Calculated results with some random noise added

Crystal, System, Method, Remark, Location of ε(+1/0) above the valence band edge [eV]
rutile SnO2, Al_Sn-V_O complex, approximate HSE06, at or just beyond a band edge in HSE06, 2.53